ML estimates for real and hypothetical materials (not first-principles results):

TaB₂(101̄1)/GaAs(110) / ML-r2SCAN+rVV10 with HSE06 band edges (remark: this method failed a lab check) / electron injection barrier: 0.50 eV
NiAs(101̄0)/PbTe(100) / ML-r2SCAN+rVV10 with HSE06 band edges (remark: this method failed a lab check) / electron injection barrier: 0.00 eV
TaSi₂(0001)/Sr₃As₄(010) / ML-r2SCAN+rVV10 with HSE06 band edges (remark: this method failed a lab check) / electron injection barrier: 0.42 eV
Fm-3m Ag(110) on P63/mmc WSe2(0001) / ML-r2SCAN+rVV10 with HSE06 band edges (remark: this method failed a lab check) / electron injection barrier: 0.42 eV
Fm-3m Pt(100) on C2/m In2Si2O7(110) / ML-r2SCAN+rVV10 with HSE06 band edges (remark: this method failed a lab check) / electron injection barrier: 1.37 eV
FeCo(110)/SrGa₄O₇(100) / ML-r2SCAN+rVV10 with HSE06 band edges (remark: this method failed a lab check) / electron injection barrier: 1.28 eV
NdPt₂(110)/CuRhO₂(011̄2) / ML-r2SCAN+rVV10 with HSE06 band edges (remark: this method failed a lab check; 4f levels left out) / electron injection barrier: 1.08 eV
Cu(111)/SrCaSi(001) / ML-r2SCAN+rVV10 with HSE06 band edges (remark: this method failed a lab check) / electron injection barrier: 0.46 eV
YB₄(110)/Sr₄P₂O(001) / ML-r2SCAN+rVV10 with HSE06 band edges (remark: this method failed a lab check) / electron injection barrier: 0.72 eV
P42/mnm MoO2(100) on P-3m1 SrZn2P2(10-11) / ML-r2SCAN+rVV10 with HSE06 band edges (remark: this method failed a lab check) / electron injection barrier: 1.61 eV
Ta₂N(101̄0)/AlGa₃N₄(010) [wurtzite (11-20)] / ML-r2SCAN+rVV10 with HSE06 band edges (remark: this method failed a lab check) / electron injection barrier: 1.28 eV
Pm-3m YMg(100) on Pm-3m LaAlO3(110) / ML-r2SCAN+rVV10 with HSE06 band edges (remark: this method failed a lab check) / electron injection barrier: 0.42 eV